Within ML-DFT (r2SCAN), Zn2InSbN4 (space group Pmn21) (at 300 K) is found to have a LTC along the c-axis of 44 W/m-K.

Within ML-DFT (r2SCAN), Ni3UO6 (space group R-3) (at 300 K) is found to have a LTC along the c-axis of 5.4 W/m-K.

GaHfMoO6 (space group P42nm) (at 300 K) was studied in ML-r2SCAN+U, where its LTC along the c-axis equals 5.5 W/m-K.

samarium oxide chloride (space group Pnma) (at 300 K) was studied in ML-DFT (r2SCAN), where its LTC along the c-axis equals 1.79 W/m-K.

Y4NiO6 (space group R-3c) (at 300 K) was studied in ML-r2SCAN+U, where its LTC along the c-axis equals 4.2 W/m-K.

CaBe2Al2N4 (space group P-3m1) (at 300 K) was studied in ML-DFT (r2SCAN), where its LTC along the c-axis equals 20.7 W/m-K.

Within ML-DFT (r2SCAN), NiIn2O4 (space group P4122) (at 300 K) is found to have a LTC along the c-axis of 18.1 W/m-K.

lead aluminate (space group Pna21) (at 300 K) was studied in ML-r2SCAN+U, where its LTC along the c-axis equals 1.97 W/m-K.

Bi2CoMnO6 (space group C2/c) (at 300 K) was studied in ML-r2SCAN+U, where its LTC along the c-axis equals 2.51 W/m-K.

Within ML-r2SCAN+rVV10, ordered NaAlAg2Sb0.5P1.5 (space group Ibam) (at 300 K) is found to have a LTC along the c-axis of 0.80 W/m-K.

Zn2InTaN4 (space group P4/m) (at 300 K) was studied in ML-DFT (r2SCAN), where its LTC along the c-axis equals 27.0 W/m-K.

Within ML-DFT (r2SCAN), AlSi2ON3 (space group P21/m) (at 300 K) is found to have a LTC along the c-axis of 70 W/m-K.

YCuPu2O8 (space group P2/c) (at 300 K) was studied in ML-DFT (r2SCAN), where its LTC along the c-axis equals 3.8 W/m-K.

BaCu2O3 (space group I41/amd) (at 300 K) was studied in ML-DFT (r2SCAN), where its LTC along the c-axis equals 2.29 W/m-K.

Within ML-DFT (r2SCAN), Ba3Lu4O9 (space group R3) (at 300 K) is found to have a LTC along the c-axis of 1.61 W/m-K.

Within ML-DFT (r2SCAN), Mg2AlZn4CoP6 (space group P4mm) (at 300 K) is found to have a LTC along the c-axis of 2.56 W/m-K.

Ca8Cu2O9 (space group C2/m) (at 300 K) was studied in ML-DFT (r2SCAN), where its LTC along the c-axis equals 7.3 W/m-K.

Within ML-DFT (r2SCAN), Ba5Si2N6 (space group C2/c) (at 300 K) is found to have a LTC along the c-axis of 1.30 W/m-K.

Within ML-r2SCAN+rVV10, Mg4ZnTe4S (space group I-4) (at 300 K) is found to have a LTC along the c-axis of 7.5 W/m-K.

Within ML-r2SCAN+rVV10, RbAuNpSe3 (space group Cmcm) (at 300 K) is found to have a LTC along the c-axis of 1.79 W/m-K.

Within ML-DFT (r2SCAN), BaSbSeCl3 (space group P21/c) (at 300 K) is found to have a LTC along the c-axis of 0.76 W/m-K.

PbMgMnSe3 (space group Pnma) (at 300 K) was studied in ML-r2SCAN+rVV10, where its LTC along the c-axis equals 0.66 W/m-K.

Within ML-DFT (r2SCAN), ordered Ba0.25Ca0.75Sc2Si3O10 (space group P21/c) (at 300 K) is found to have a LTC along the c-axis of 3.8 W/m-K.

Within ML-DFT (r2SCAN), Zr2Co2SnTe (space group P-4m2) (at 300 K) is found to have a LTC along the c-axis of 17.7 W/m-K.

RaMgSnO4 (space group Imma) (at 300 K) was studied in ML-DFT (r2SCAN), where its LTC along the c-axis equals 4.5 W/m-K.

Within ML-r2SCAN+rVV10, Ba2Ca2SiGeS8 (space group Pm) (at 300 K) is found to have a LTC along the c-axis of 0.83 W/m-K.

Within ML-r2SCAN+U, Y3HoTa4O12 (space group R-3c) (at 300 K) is found to have a LTC along the c-axis of 5.5 W/m-K.

Within ML-r2SCAN+rVV10, BaSrMgTe3 (space group Pnma) (at 300 K) is found to have a LTC along the c-axis of 0.90 W/m-K.

BaAl2C2 (space group P21/c) (at 300 K) was studied in ML-DFT (r2SCAN), where its LTC along the c-axis equals 6.7 W/m-K.

Within ML-DFT (r2SCAN), ordered Li0.5Cs0.5Te0.25S0.75 (space group C2) (at 300 K) is found to have a LTC along the c-axis of 0.62 W/m-K.

Within ML-DFT (r2SCAN), Y2CO5 (space group Cmcm) (at 300 K) is found to have a LTC along the c-axis of 4.8 W/m-K.

Within ML-r2SCAN+U, Zn2MnSnO6 (space group P-31c) (at 300 K) is found to have a LTC along the c-axis of 5.0 W/m-K.